ML-r2SCAN+rVV10 gives amorphous Sn–Mg–P–O (22.6 at.% Sn, 7 at.% Mg, 5.2 at.% P and 65.2 at.% O) (remark: a learned potential made the glass) an elastic modulus (E) of 111 GPa.
ML-r2SCAN+rVV10 predicts that amorphous B58Mg23Ca19 oxide (remark: a learned potential made the glass) has an elastic modulus (E) of 70 GPa.